compound	functional	remark	work of separation [J/m²]
hexagonal Co(0001)/PtSn(10-10) interface	ML-r2SCAN+rVV10	this method failed a lab check	2.4